{"formula": "orthorhombic Ca₂Ga₂O₅ (010) covered by cubic ZnGa₂O₄ (110)", "xc": "ML-r2SCAN+rVV10 with HSE06 band edges", "valence band step from the substrate to the film [eV]": -0.69}